Estimated by a model fitted to DFT

With ML-predicted r2SCAN, we obtain for Fe on interstitial sites in charge state +1 in Si2N2O (orthorhombic) a migration barrier of 0.46 eV.
With ML-predicted r2SCAN, we obtain for Sb(Ni) diffusing via V(Ni) in orthorhombic NiSi an energy barrier for diffusion (excluding formation) of 2.38 eV.
Calculations on interstitially diffusing Ru in the 0 charge state in 3C-SiC with estimated r2SCAN yield a migration energy of 2.22 eV.
With surrogate HSE, we obtain for vanadium migration by the interstitial mechanism in ZnO in P63mc (wurtzite, charge 0) a migration barrier of 1.05 eV.
Calculations on the Ni_Y–V_Y complex with charge -2 in Y2O3 (bixbyite) with ML-predicted r2SCAN yield a migration energy of 2.39 eV.
Calculations on P_i with charge +3 in CdTe in F-43m (zinc-blende) with ML-r2SCAN yield an activation energy for migration of 1.17 eV.
Calculations on Mn_i in charge state 0 in In2O3 (bixbyite) with estimated r2SCAN yield a migration energy of 0.65 eV.
With surrogate r2SCAN, we obtain for migration of interstitial bromine in GaP in F-43m (zinc-blende, charge +1) a hopping barrier for long-range diffusion of 1.26 eV.
Calculations on C migration by the vacancy mechanism in HfO2 in P21/c (monoclinic, on O's site, paired with a vacancy of O, charge +2) with ML-r2SCAN yield an energy barrier for diffusion (excluding formation) of 2.38 eV.
Calculations on Ga migration by the interstitial mechanism in Ge in Fd-3m (diamond-cubic, charge 0) with ML-estimated r2SCAN yield a migration barrier of 0.76 eV.
Calculations on migration of interstitial manganese in GaN in P63mc (wurtzite, charge +3) with ML-estimated r2SCAN yield a migration barrier of 1.33 eV.
With ML-HSE06, we obtain for Ru interstitial in charge state +2 in WSe2 (bulk 2H) a migration energy of 1.37 eV.
Calculations on migration of interstitial antimony in ZrO2 in P42/nmc (tetragonal, charge -1) with estimated HSE06 yield a migration enthalpy of 0.95 eV.
With surrogate r2SCAN, we obtain for Ta atom at an interstitial site in the +1 charge state in ZnTe in F-43m (zinc-blende) a migration energy of 1.26 eV.
Calculations on Hf migration by the interstitial mechanism in BeO in P63mc (wurtzite, charge +2) with ML-predicted HSE06 yield a diffusion barrier of 1.87 eV.
Calculations on As-site Cl with an adjacent As vacancy, q = +3 in GaAs in F-43m (zinc-blende) with estimated r2SCAN yield a hopping barrier for long-range diffusion of 2.3 eV.